Neural-network predictions.

formula	space group	functional	remark	result
two-layer TaIrSe4 slab	-	ML-r²SCAN+rVV10	this method failed a lab check	ideal work of separation 0.340 J/m²
rhombohedral Ba-Ag-Al compound Ba2Ag12Al5	R-3m	ML-DFT-r2SCAN	-	free-carrier plasma frequency 3.64 eV